Estimates for ideal, clean interfaces

With ML-estimated r2SCAN+rVV10, we obtain for a Ru(10-10)/TmIn<sub>3</sub>(111) junction a work of separation of 3.62 J/m².
With ML-estimated r2SCAN+rVV10, we obtain for Fd-3m Bi2Ru2O7(100) on I-43d Sc4C3(100) (remark: this method failed a lab check: work of separation) a work of separation of 3.43 J/m².
With ML-estimated r2SCAN+rVV10, we obtain for Zr(0001) on HfO2(111) (baddeleyite structure) (remark: this method failed a lab check: a work of adhesion's change between two substrates) a work of separation of 2.12 J/m².
Calculations on a ThIr<sub>5</sub>(10-10)/Ta<sub>2</sub>Si(112) junction with ML-estimated r2SCAN+rVV10 yield a work of separation of 6.22 J/m².
With ML-estimated r2SCAN+rVV10, we obtain for a Zn(0001)/HoHg(100) junction a work of separation of 2.19 J/m².
Calculations on Fm-3m NaBr(110) on Fdd2 Sr3P4(100) with ML-estimated r2SCAN+rVV10 yield a work of separation of 0.49 J/m².
With ML-estimated r2SCAN+rVV10, we obtain for a cubic GeTe(111)/LaOF(101) junction a work of separation of 0.54 J/m².
Calculations on Fm-3m LaTe(100) on Fm-3m YSe(100) with ML-estimated r2SCAN+rVV10 yield a work of separation of 0.58 J/m².
Calculations on a Hf(10-11)/Cu<sub>2</sub>CdSnS<sub>4</sub>(001) junction with ML-estimated r2SCAN+rVV10 (remark: this method failed a lab check: work of separation) yield a work of separation of 3.1 J/m².
With ML-estimated r2SCAN+rVV10, we obtain for a HfS<sub>2</sub>(0001)/SrCaSi(001) junction a work of separation of 1.11 J/m².
Calculations on an Os(10-10)/LaZn(111) junction with ML-estimated r2SCAN+rVV10 yield a work of separation of 3.79 J/m².
Calculations on V(110)/CaWO<sub>4</sub>(112) with ML-estimated r2SCAN+rVV10 (remark: this method failed a lab check: a work of adhesion's change between two substrates) yield a work of separation of 1.75 J/m².
With ML-estimated r2SCAN+rVV10, we obtain for a V<sub>6</sub>Si<sub>5</sub>(110)/HfGeO<sub>4</sub>(103) junction (remark: this method failed a lab check: work of separation) a work of separation of 2.41 J/m².
Calculations on a Ni(110)/Bi<sub>2</sub>MgO<sub>6</sub>(110) junction with ML-estimated r2SCAN+rVV10 (remark: this method failed a lab check: work of separation) yield a work of separation of 4.44 J/m².
With ML-estimated r2SCAN+rVV10, we obtain for a SrHfO<sub>3</sub>(101)/tetragonal BaTiO<sub>3</sub>(100) junction a work of separation of 3.1 J/m².
Calculations on Pm-3m LaMg(100) on P-43m Cu3VSe4(100) with ML-estimated r2SCAN+rVV10 (remark: this method failed a lab check: work of separation) yield a work of separation of 2.17 J/m².